Wherever a method is named below, the value is a machine-learned estimate of what it would give, not a calculation or measurement. Some random noise has been added.

Note on Au occupying one Si site next to an extra F atom between lattice sites in hafnon, HfSiO4: pairing energy (isolated neutral defects minus neutral pair, positive if bound) with ML-predicted HSE06 is 1.6 eV.
In the ML-predicted HSE06 description of an interstitial Ni atom and the In_Hf substitutional defect in adjacent positions in the HfSiO4 (I41/amd) lattice (remark: all defects neutral), the defect-pair binding energy is 5.9 eV.
The ML-predicted HSE06 data give the binding energy (neutral pair relative to its separate neutral parts, positive if bound) for the Br_F substitutional defect as a nearest neighbour of substitutional Cd on the Ca site in CaF2 (Fm-3m) as 1.1 eV.
Checked the ML-predicted HSE06 neutral-pair binding energy (positive when the pair is more stable than its separate neutral parts) for the V_O defect adjacent to the Sr_Ce substitutional defect in fluorite CeO2 and got 3.3 eV.
The entry for the first-neighbour pair formed by the H_As substitutional defect and an extra vanadium atom between lattice sites in zinc-blende AlAs records the ML-predicted HSE06 neutral binding energy (referenced to the two isolated neutral defects, positive if pairing is favoured) as about 2.7 eV.
In the ML-predicted HSE06 description of the S-on-Se substitution and one Ta atom adsorbed on the sheet in adjacent positions in the monolayer MoSe2 lattice, the defect binding energy (pair and separate parts all uncharged, positive means bound) is 0.6 eV.
Within ML-predicted HSE06, the binding energy (separated minus paired, all defects neutral) for the nearest-neighbour pair of one Se atom in place of a host N atom and a single N interstitial in BN (F-43m) comes to 3.3 eV.
In the ML-predicted HSE06 description of the centre in rhombohedral LaAlO3 resulting from the capture of an interstitial F atom by the O monovacancy, the neutral-state binding energy is 8.4 eV.
The short answer is that the ML-predicted HSE06 neutral complex binding energy for bulk 2H-WS2 with an extra Ru atom between lattice sites sitting right next to Mn on the W sublattice is 1.5 eV.
The ML-predicted HSE06 functional places the pair binding energy (neutral charge states, negative if unbound) for the nearest-neighbour configuration of a single Mo adatom and an adsorbed Mn atom in monolayer WS2 at about 2.5 eV.
